Estimates, from a fitted model

# ML-estimated band gap [eV]
PBi(SO$_{4}$)$_{2}$ 3.99
Rb$_{2}$BaTe$_{2}$ (Pnma) 3.30
Re$_{3}$Te$_{7}$F$_{7}$ 1.11
CsLa$_{0.21}$Nd$_{6.79}$Te$_{11}$ 0.98
Mg$_{7}$Te$_{3}$HgSe$_{4}$S 2.22
K2CsGdCdS4 3.12
Fe$_{2}$Si$_{2}$O$_{7}$ (P4$_{1}$) 2.69
B$_{2}$Fe$_{2}$Bi$_{2}$Se$_{0.6}$S$_{8.4}$ 1.18
RbLaCr$_{2}$O$_{8}$ 2.52
ScTlTe$_{0.6}$Se$_{1.4}$ 0.80
CsNaTb$_{2}$Se$_{4}$ 2.76
Si$_{0.3}$Ge$_{0.7}$O$_{2}$ 5.87
Tm$_{3}$GaNiS$_{7}$ 1.72
K7S4 2.09
TlCrO$_{2}$ 1.50
Fe(ClO$_{3}$)$_{3}$ 3.00
NaMn$_{2}$As$_{2}$HO$_{9}$ 2.08
Cs$_{3}$Sb$_{0.11}$Bi$_{1.89}$Cl$_{9}$ 3.08
RbDy$_{3}$Se$_{5}$ 1.90
barium lanthanum gallium sulfide (Ba₂LaGaS₅) (Cmc2₁, no. 36) 3.18
MgHfAs$_{2}$ (I-42d) 0.95
Fe$_{2}$WO$_{5}$ 1.90
Lu$_{0.9}$Tm$_{0.1}$VO$_{4}$ 3.73
Ba$_{3}$Au$_{8}$F$_{30}$ 3.37